## intermetallic Sc3Pd2Ga9 (Immm), (012)-oriented surface
ML-PBEsol results
work function: 4.22 eV

## HgZn2Mg2S5 (mercury zinc magnesium sulfide) (P21)
ML-r²SCAN+rVV10 results
estimated band gap: 2.37 eV

## CaHCl (001) (P4/nmm) on a TlInS2 (0001) (P63/mmc) substrate
ML-r²SCAN+rVV10 with HSE06 band edges results
valence offset (film less substrate): -3.18 eV

## RbK2InBr4 (P2/m)
ML-r²SCAN+rVV10 results
electron effective mass: 0.61 m_e

## MnNH3Cl in bilayer form
ML-r²SCAN+rVV10 results
remark: this method failed a lab check
work of separation: 0.385 J/m²

## Ca3 Pd4 Pt2 Ti6 Zn9 (Cm)
ML-r2SCAN results
bulk modulus: 102 GPa

## intermetallic Pd6PtBi2 (C2/m)
ML-PBEsol results
resistivity at 300 K: 26.4 μΩ cm

## Ca2PtSi3 (P6/mmm)
ML-PBEsol+SOC results
resistivity at 300 K: 30.9 μΩ cm

## As2 Ba3 S7 (C2/c), (10-1)-oriented surface
ML-r2SCAN results
surface energy: 0.29 J/m2

## calcium tetraborate (Pmn21), (100)-oriented surface, from the bulk band edges
ML-HSE06 results
ionization potential: 6.55 eV

## Cs23CdAg7Te9 (cesium cadmium silver telluride) (Aem2), vacant Ag site (Vac_Ag)
ML-HSE06 results
remark: further charges may be stable
transition level above valence band (0/-1): 1.02 eV

## MoS2 (P63/mmc), Br on S's site
an ML model of the study of a defect (r²SCAN+rVV10, against HSE06's band edges) results
remark: further charges may be stable
defect's formation energy in mid-gap, under the growth that favours it: 1.35 eV

## 3C-aluminium nitride, Hf incorporated on the Al sublattice (Hf_Al)
ML-HSE06 results
remark: further charges may be stable
transition level above valence band (+1/0): 4.49 eV

## As1 Ca6 P4 Sb1 Y2 (P1)
ML-r²SCAN+rVV10 results
formation energy: -1.46 eV/atom

## MnZrO3 (manganese zirconium oxide) (P3221)
ML-r²SCAN+U results
bulk modulus: 159 GPa

## a-Hf0.4Ti0.32Zr0.28O2
ML-r²SCAN+rVV10 results
remark: a learned potential made the glass
formation energy: -3.58 eV/atom

## C7H7NO2S (P21/c), H vacancy
ML-r²SCAN with HSE06 band edges results
remark: further charges may be stable
transition level above valence band (0/-1): 2.98 eV

## Cd3Zn7Cl16 (cadmium zinc chloride) (Pm)
ML-r²SCAN+rVV10 results
electron effective mass: 0.60 m_e

## a-As26S30Se44
ML-r²SCAN+rVV10 results
remark: a learned potential made the glass
Young's modulus: 12.8 GPa

## Rb2O (110) (Fm-3m) on a TiO2 (100) (P42/mnm) substrate
ML-r²SCAN+rVV10 with HSE06 band edges results
valence offset (film less substrate): 2.40 eV

## Sr4Sn3O10 (strontium tin oxide) (I4/mmm), vacant O site (Vac_O)
ML-HSE06 results
remark: further charges may be stable
transition level above valence band (+1/0): 2.92 eV

## ZnCa2O3 (zinc calcium oxide) (R-3m), Zn antisite on the Ca site (Zn_Ca)
ML-r²SCAN with HSE06 band edges results
remark: further charges may be stable
transition level above valence band (+1/0): 0.75 eV

## Cl2 I1 Lu1 (F222)
ML-r²SCAN+rVV10 results
electron effective mass: 1.27 m_e

## ML α-In2Se3 (octahedral In down)/Ca2N
ML-r²SCAN+rVV10 with HSE06 band edges results
remark: this method failed a lab check
electron barrier: -0.22 eV

## NaMg2GaTe4 (sodium magnesium gallium telluride) (Cm), native Na interstitial (Na_i)
an ML model of the study of a defect (r²SCAN+rVV10, against HSE06's band edges) results
remark: further charges may be stable
defect's formation energy in mid-gap, under the growth that favours it: 0.13 eV

## InAl7N8 (indium aluminum nitride) (Cm), Al vacancy hopping, ion charge: 3, path: the easiest
ML-r²SCAN on a learned potential's paths results
migration barrier: 2.27 eV

## RuCu47Ge6 (P1), (001) surface
ML-r2SCAN results
adsorption energy of CO by r2SCAN: -1.10 eV

## Na2 Se3 Si1 (Cmc21), at 300 K
ML-r2SCAN results
isotopically pure lattice thermal conductivity: 0.86 W/(m K)

## β-Al0.75In0.25GaO3/β-Al0.5In0.25Ga1.25O3 heterojunction, pseudomorphic on β-Al2O3(001)
an ML model of a dielectric-dependent hybrid+SOC results
remark: this method failed a lab check
electron barrier from the first layer into the second: -0.26 eV

## monolayer GaTe on Sc(10-10)
ML-r²SCAN+rVV10 with HSE06 band edges results
remark: this method failed a lab check
electron barrier: 1.24 eV

## gallium mononitride (P63mc), Mg incorporated on the Ga sublattice (Mg_Ga)
an ML model of the study of a defect (r²SCAN, against HSE06's band edges) results
remark: further charges may be stable
defect's formation energy in mid-gap, under the growth that favours it: 0.83 eV

## NaPdAgF6 (sodium palladium silver fluoride) (P-31c)
ML-HSE06 results
estimated band gap: 2.40 eV